## Cu1 Ge1 S7 Sm3 [P6₃]
ML-DFT (r2SCAN) results
electronic permittivity: 7.06

## Ba₉Sr₆Zn₁₅Pd₁₀ intermetallic [Pmmn]
ML-DFT (r2SCAN) results
shear modulus: 13.4 GPa

## Al(110) contact to HfSe₂ monolayer
ML-r2SCAN+rVV10 results
unrelaxed work of separation: 0.64 J/m²

## C₁₂H₁₀N₂O₄SZn [C2/c]
ML-r2SCAN+rVV10 results
electron effective mass: 6.5 electron masses

## film of a-Si₀.₇Zr₀.₃O₂ on GaN
ML-r2SCAN with hybrid band edges results
remark: a learned potential made the glass; this method failed a lab check
electron barrier: 3.18 eV

## P-4m2 Si3Ge(110) [diamond structure (100)] on Cmce N(010)
ML-r2SCAN+rVV10 with HSE06 band edges results
valence offset (film less substrate): 3.29 eV

## Sb(011̄2) contact to GeS monolayer
ML-r2SCAN+rVV10 with HSE06 band edges results
remark: this method failed a lab check
electron barrier: 1.14 eV

## Pb₃Ba on top of a-HfO₂
ML-DFT (r2SCAN) results
remark: a learned potential made the glass; this method failed a lab check
effective work function: 3.41 eV

## CrRh3 [Pm-3m]
ML-r2SCAN, quasi-harmonic to first order results
mean linear thermal expansion at 300 K by r2SCAN: 9.4 10⁻⁶/K

## P63/mmc Ta4AlC3(0001) on F-43m GaP(110)
ML-r2SCAN+rVV10 with HSE06 band edges results
remark: this method failed a lab check
electron barrier: 0.88 eV

## amorphous Ta39Ni30Hf25Si6 oxide
ML-r2SCAN+rVV10 results
remark: a learned potential made the glass
Young's modulus: 108 GPa

## Ag2 Cd2 Ge1 Se5 [P4̄]
ML-DFT (r2SCAN) results
formation energy: -0.44 eV per atom